Estimates for ideal, clean interfaces

| Formula | Functional | Remark | Ideal work of separation (W_sep) [J m⁻²] |
|---|---|---|---|
| Ti2GaC(0001) on a K3Bi(10-10) substrate | ML-r2SCAN+rVV10 | this method failed a lab check: work of separation | 1.08 |